Task: estimate the ML-r2SCAN+rVV10 result for non-crystalline AlSiMgO$_{x}$ (Al:Si:Mg = 63:24:13) (remark: a learned potential made the glass).
Answer: Young's modulus 123 GPa